Machine-learning estimates for materials that may not exist.

Crystal	Symmetry	Functional	Elastic tensor component C11 [GPa]
Sc4N2TaGa	P-6m2	ML-r2SCAN	252